Surrogate-model predictions for real and hypothetical materials (not calculations).

When O vacancy in BaLa2CdO5 (I4/mcm) (in the growth that favours it most) is calculated with ML-r²SCAN with HSE06 band edges (remark: further charges may be stable), the defect formation energy at mid-gap is 0.75 eV.
We ran ML-r2SCAN meta-GGA on Cr2NiSbAsPd (No. 156) (remark: without LO-TO splitting) and found that its highest phonon wavenumber at q = 0 (without LO–TO splitting) is 256 1/cm.
We ran an ML model of a learned potential on a-As30Ge13Te57 and found that its mass density is 5.24 g/cm3.
We ran ML-r²SCAN+rVV10 with HSE06 band edges on SnS2 monolayer supported on Al (100) (remark: this method failed a lab check) and found that its Schottky barrier Φ_n is 0.71 eV.
We ran ML-r2SCAN meta-GGA on the amorphous Al2O3–Sc3Os interface (remark: a learned potential made the glass; this method failed a lab check) and found that its effective work function (EWF) is 3.41 eV.
We ran ML-r²SCAN and r²SCAN+rVV10 on AgPtPS2 (No. 36) and found that its ε_∞ is 14.1.
When Li3CuBeS3 (No. 8) (at 300 kelvin) is calculated with ML-r2SCAN meta-GGA, the κ_lat without phonon-isotope scattering is 2.71 W/mK.
When the junction between β-Al1.25In0.5Ga0.25O3 and β-Al0.75In0.25GaO3, (010) orientation, at the in-plane lattice constant of β-In0.25Ga1.75O3 is calculated with an ML model of a dielectric-dependent hybrid with spin–orbit coupling (remark: this method failed a lab check), the VBO (β-Al1.25In0.5Ga0.25O3 relative to β-Al0.75In0.25GaO3) is -0.18 eV.